{"formula": "silicon carbide (110) (zinc blende structure)–tungsten(110) interface", "xc": "ML-r²SCAN+rVV10", "remark": "this method failed a lab check", "work of separation [J/m²]": 4.24}
{"formula": "GaAsP (P content 75%)/AlAsSb (Sb content 12.5%) heterostructure on GaP(001)", "xc": "ML-HSE06 with spin–orbit coupling", "remark": "this method failed a lab check", "hole barrier from the first layer into the second [eV]": -0.22}
{"formula": "a-Al0.8Nb0.2Te1.7/Ge7Sn", "xc": "ML-r²SCAN with hybrid band edges", "remark": "a learned potential made the glass; this method failed a lab check", "electron barrier [eV]": 1.87}
{"formula": "amorphous Ta–Si–Y–O–N (19 at.% Ta, 8.6 at.% Si, 8.2 at.% Y, 38.5 at.% O and 25.7 at.% N)", "xc": "an ML model of a learned potential", "density [g/cm³]": 6.09}
{"formula": "amorphous Zn64In19Co17 oxide", "xc": "ML-r2SCAN meta-GGA", "remark": "a learned potential made the glass", "static dielectric constant": 13.7}
{"formula": "Yb on InP(110)", "xc": "ML-r2SCAN meta-GGA", "interface energy [J/m²]": -2.93}
{"formula": "cesium strontium phosphide CsSrP", "sg": "Pnma", "case": "P and Cs on each other's sites, charge: 0", "xc": "ML-r²SCAN+rVV10", "energy to exchange two nearby atoms [eV]": 3.57}
{"formula": "YSn3 on GaN(10-10)", "xc": "ML-r2SCAN meta-GGA", "interface energy [J/m²]": 0.44}
{"formula": "As1 O5 Ta1", "sg": "Pnma", "case": "(100) surface plane", "xc": "ML-r²SCAN+rVV10", "ionization energy [eV]": 8.85}
{"formula": "Ge1 O1 Sm1", "sg": "R-3m", "case": "(0001) surface plane", "xc": "ML-r2SCAN meta-GGA", "surface energy [J/m2]": 0.97}
{"formula": "Al2 Ba3 Ni22 Ti3 Zr10", "sg": "Pmm2", "xc": "ML-r2SCAN meta-GGA", "plasma frequency [eV]": 2.43}
{"formula": "Ag8Zn intermetallic", "sg": "I4/mmm", "case": "(112) surface plane", "xc": "ML-DFT (PBEsol)", "work function [eV]": 4.49}